## monoclinic ordered Zn0.5Hg0.5Te0.25Se0.375S0.375 (space group Cm, no. 8)
ML-r2SCAN+rVV10 results
directionally averaged lattice thermal conductivity κl at 300 K for a monoisotopic composition (Peierls–Boltzmann equation, r2SCAN): 0.69 W/(m K)

## Ba3Ca3In2Te4S4Br2 (space group P-1), at 300 K
ML-r2SCAN+rVV10 results
monoisotopic lattice thermal conductivity: 0.82 W/(m K)

## orthorhombic SiTe4Zr (space group Cmc21, no. 36), at 300 K
ML-r2SCAN+rVV10 results
monoisotopic lattice thermal conductivity: 4.4 W/(m K)

## orthorhombic FNZn2 (space group Pna21, no. 33), at 300 K
ML-r²SCAN results
monoisotopic lattice thermal conductivity: 1.78 W/(m K)

## monoclinic LaO6Tm3 (space group Pm, no. 6)
ML-r²SCAN results
directionally averaged lattice thermal conductivity κl at 300 K for a monoisotopic composition (Peierls–Boltzmann equation, r2SCAN): 3.5 W/(m K)

## tetragonal Ca2CuO6Te (space group I4/m, no. 87), at 300 K
ML-r²SCAN results
monoisotopic lattice thermal conductivity: 3.9 W/(m K)

## tetragonal Ac4GeS2Sr2Te8 (space group I-42d, no. 122)
ML-r2SCAN+rVV10 results
directionally averaged lattice thermal conductivity κl at 300 K for a monoisotopic composition (Peierls–Boltzmann equation, r2SCAN): 0.52 W/(m K)

## RbCa3RuO6 (space group R-3c), at 300 K
ML-r²SCAN results
monoisotopic lattice thermal conductivity: 4.1 W/(m K)